Estimates for ideal, clean interfaces

the Ca₄P₂O(110) (I4/mmm)/Cu₂ZnSiS₄(010) (Pmn2₁) interface was studied in ML-estimated r²SCAN+rVV10, where its work of interfacial separation equals 0.76 J m⁻².
Pd(111) in contact with Li-ended γ-LiAlO2-structured LiAlO₂(101) was studied in ML-estimated r²SCAN+rVV10 (remark: this method failed a lab check: a work of adhesion's change between two substrates), where its work of separation (WoS) equals 0.77 J m⁻².